Surrogate-model predictions

ML-HSE06 hybrid DFT gives the (Si_C–Li_i) defect complex in 4H-SiC a pairing energy (positive = bound) for neutral defects of 0.36 eV.
surrogate HSE06 hybrid DFT predicts that the (W_Zr–Zn_Zr) defect complex in monoclinic ZrO2 has a pairing energy (positive = bound) for W_Zr^{•} + Zn_Zr′′ ⇌ (W_Zr–Zn_Zr)′ of 0.67 eV.
estimated HSE06 hybrid DFT gives the (S_O–Zr_Hf) defect complex in orthorhombic HfO2 [Pca21, no. 29] a pairing energy (positive = bound) for S_O^{••} + Zr_Hf^{×} ⇌ (S_O–Zr_Hf)^{••} of 0.01 eV.
surrogate HSE06 hybrid DFT predicts that interstitial vanadium (V, which isn't a vacancy) next to interstitial vanadium (V, which isn't a vacancy) in diamond cubic Si [Fd-3m] has a pairing energy (positive = bound) for vanadium_i^{×} + vanadium_i^{×} ⇌ (vanadium_i–vanadium_i)^{×} of 1.5 eV.